Values estimated by a neural network (not simulated directly):

Task: estimate the ML-r2SCAN+rVV10 result for PdSi (111) with a Sb (0001) overlayer (remark: this method failed a lab check).
Answer: work of separation 1.00 J/m^2

Task: estimate the ML-r2SCAN+rVV10 result for Ag(001) on NbC(110) (rock salt structure) (remark: this method failed a lab check).
Answer: work of separation 2.40 J/m^2